Machine-learning estimates, not calculations

Calculations on Ca(111) (Fm-3m) covered by YCo5(0001) (P6/mmm) with ML-r²SCAN+rVV10 yield a separation work of 2.73 J/m^2.

Calculations on C2/m TiO(001) on P63/mmc Zn(0001) with ML-r²SCAN+rVV10 yield a separation work of 1.77 J/m^2.

With ML-r²SCAN+rVV10, we obtain for Pbcn BiVO4(010) on P-3m1 HfSe2(0001) a separation work of 0.22 J/m^2.

With ML-r²SCAN+rVV10, we obtain for Cr5B3(101) (I4/mcm) covered by ScAl3(110) (Pm-3m) a separation work of 3.88 J/m^2.

With ML-r²SCAN+rVV10, we obtain for CdTe(110) (F-43m) covered by CuAu(101) (P4/mmm) (remark: this method failed a lab check: work of separation) a separation work of 0.97 J/m^2.

With ML-r²SCAN+rVV10, we obtain for LaCuO3(01-12) (R-3c) covered by Sr2Ru3O10(10-1) (C2/m) a separation work of 1.58 J/m^2.

Calculations on ScAuSn(110) (F-43m) covered by TiB2(10-12) (P6/mmm) with ML-r²SCAN+rVV10 (remark: this method failed a lab check: work of separation) yield a separation work of 3.2 J/m^2.

With ML-r²SCAN+rVV10, we obtain for TaAs(103) (I4_1md) covered by Zr3Te(110) (I-4) a separation work of 3.52 J/m^2.

Calculations on ZrO2(110) (Fm-3m) covered by HoHg(111) (Pm-3m) with ML-r²SCAN+rVV10 (remark: this method failed a lab check: work of separation) yield a separation work of 1.96 J/m^2.

Calculations on an Au(001)/Na2O(111) stack with ML-r²SCAN+rVV10 (remark: this method failed a lab check: a work of adhesion's change between two substrates) yield an ideal work of separation (W_sep) of 0.74 J/m^2.

Calculations on Ba2OTe(001) (P4/nmm) covered by LaPb3(100) (Pm-3m) with ML-r²SCAN+rVV10 (remark: this method failed a lab check: work of separation) yield a separation work of 0.77 J/m^2.

Calculations on YI3(0001) (R-3) covered by SrSn2As2(0001) (R-3m) with ML-r²SCAN+rVV10 (remark: this method failed a lab check: work of separation) yield a separation work of 0.27 J/m^2.

With ML-r²SCAN+rVV10, we obtain for AgLaOS(102) (P4/nmm) covered by YPd3(100) (Pm-3m) (remark: this method failed a lab check: work of separation) a separation work of 1.83 J/m^2.

Calculations on a Zn(0001)/NiGe(011) stack with ML-r²SCAN+rVV10 (remark: this method has passed no lab check, and failed one on pairs that react) yield an ideal work of separation (W_sep) of 1.57 J/m^2.

With ML-r²SCAN+rVV10, we obtain for AgCuS(010) (Cmcm) covered by Ge(110) (Fd-3m) a separation work of 1.3 J/m^2.

With ML-r²SCAN+rVV10, we obtain for YSi2(001) (I4_1/amd) covered by NbAu2(10-10) (P6/mmm) a separation work of 4.01 J/m^2.

With ML-r²SCAN+rVV10, we obtain for P42/mnm GeO2(100) on Pn-3m Cu2O(110) a separation work of 1.05 J/m^2.

Calculations on LaCuOS(102) (P4/nmm) covered by Ti3AlN(110) (Pm-3m) with ML-r²SCAN+rVV10 (remark: this method failed a lab check: work of separation) yield a separation work of 2.3 J/m^2.

With ML-r²SCAN+rVV10, we obtain for Fm-3m AcH2(111) on I4/mmm In(101) a separation work of 1.21 J/m^2.

Calculations on SrRuO3(010) (Pnma) covered by Ba3SnO(110) (Pm-3m) with ML-r²SCAN+rVV10 yield a separation work of 1.8 J/m^2.

Calculations on Ba2SnO4(001) (I4/mmm) covered by Cu2HgSiTe4(001) (I-42m) with ML-r²SCAN+rVV10 yield a separation work of 0.76 J/m^2.

With ML-r²SCAN+rVV10, we obtain for NbAs(101) (I4_1md) covered by Ti3SiC2(0001) (P6_3/mmc) a separation work of 3.71 J/m^2.

Calculations on NdB6(111) (Pm-3m) covered by NbAs(101) (I4_1md) with ML-r²SCAN+rVV10 yield a separation work of 1.72 J/m^2.

Calculations on P6/mmm La10Si8O3(10-10) on R-3m PtCoO2(0001) with ML-r²SCAN+rVV10 yield a separation work of 4.9 J/m^2.